Surrogate-model predictions

* zinc-blende SiGe, In_Si-Pt_Si complex, an ordered alloy: estimated HSE06 (remark: shallow levels aren't counted) -1/-2 charge-state transition energy above the VBM 0.81 eV